| formula | space group | case | method | remark | formation energy with the Fermi level at midgap [eV] |
|---|---|---|---|---|---|
| SnCdAg2Te3S | #8 | Ru substituting for S, under the most favorable growth conditions for the defect | ML-r2SCAN+rVV10 with HSE06 band edges | further charges may be stable | 3.3 |